{"compound": "MgAs2", "space_group": "P41212", "method": "ML-DFT-r2SCAN", "r2SCAN gap without SOC [eV]": 1.4}
{"compound": "Sc2CO", "space_group": "I-42d", "method": "ML-DFT-r2SCAN", "r2SCAN gap without SOC [eV]": 0.7}
{"compound": "Rb7Zr6F31", "space_group": "R-3", "method": "ML-DFT-r2SCAN", "r2SCAN gap without SOC [eV]": 6.8}
{"compound": "C13H11N", "space_group": "Pc", "method": "ML-DFT-r2SCAN", "r2SCAN gap without SOC [eV]": 2.8}
{"compound": "RbNbBr3Cl3", "space_group": "R3m", "method": "ML-DFT-r2SCAN", "r2SCAN gap without SOC [eV]": 1.7}
{"compound": "Cs8Na2In2OS7", "space_group": "P1", "method": "ML-DFT-r2SCAN", "r2SCAN gap without SOC [eV]": 2.8}
{"compound": "CsNaTiF6", "space_group": "Pbcn", "method": "ML-DFT-r2SCAN", "r2SCAN gap without SOC [eV]": 5.5}
{"compound": "Zn2Te3MoSe", "space_group": "Pnnm", "method": "ML-DFT-r2SCAN", "r2SCAN gap without SOC [eV]": 0.5}
{"compound": "AgMg2GaS4", "space_group": "I-42m", "method": "ML-DFT-r2SCAN", "r2SCAN gap without SOC [eV]": 2.7}
{"compound": "Ba2InSbS5", "space_group": "Cmc2_1", "method": "ML-DFT-r2SCAN", "r2SCAN gap without SOC [eV]": 1.5}
{"compound": "KCAs", "space_group": "Cc", "method": "ML-DFT-r2SCAN", "r2SCAN gap without SOC [eV]": 2.4}
{"compound": "YSc3S6", "space_group": "P2_1/m", "method": "ML-DFT-r2SCAN", "r2SCAN gap without SOC [eV]": 1.0}
{"compound": "BaSr3Gd2Cl14", "space_group": "P-4n2", "method": "ML-DFT-r2SCAN", "r2SCAN gap without SOC [eV]": 3.8}
{"compound": "Al3In2Ga20Sb25", "space_group": "R3m", "method": "ML-DFT-r2SCAN", "r2SCAN gap without SOC [eV]": 0.4}
{"compound": "Ba2YVO6", "space_group": "Cmc2_1", "method": "ML-DFT-r2SCAN", "r2SCAN gap without SOC [eV]": 3.0}
{"compound": "RbCs3Ag2P2", "space_group": "Pm", "method": "ML-DFT-r2SCAN", "r2SCAN gap without SOC [eV]": 1.2}
{"compound": "Sn2TiS6", "space_group": "C2/m", "method": "ML-DFT-r2SCAN", "r2SCAN gap without SOC [eV]": 0.7}
{"compound": "PbLa2S4", "space_group": "I-42d", "method": "ML-DFT-r2SCAN", "r2SCAN gap without SOC [eV]": 2.4}
{"compound": "Sc2(NH3)8Te2", "space_group": "P-1", "method": "ML-DFT-r2SCAN", "r2SCAN gap without SOC [eV]": 1.8}
{"compound": "KHf2N3", "space_group": "Cmcm", "method": "ML-DFT-r2SCAN", "r2SCAN gap without SOC [eV]": 1.4}
{"compound": "SrZr(AsO4)2", "space_group": "C2/m", "method": "ML-DFT-r2SCAN", "r2SCAN gap without SOC [eV]": 4.3}
{"compound": "Cs2ZnTe2", "space_group": "P2_1/c", "method": "ML-DFT-r2SCAN", "r2SCAN gap without SOC [eV]": 2.4}
{"compound": "C10H16ClN2S4Sb", "space_group": "P-1", "method": "ML-DFT-r2SCAN", "r2SCAN gap without SOC [eV]": 3.1}
{"compound": "C14H14BrN3Ga2", "space_group": "P2_1", "method": "ML-DFT-r2SCAN", "r2SCAN gap without SOC [eV]": 3.1}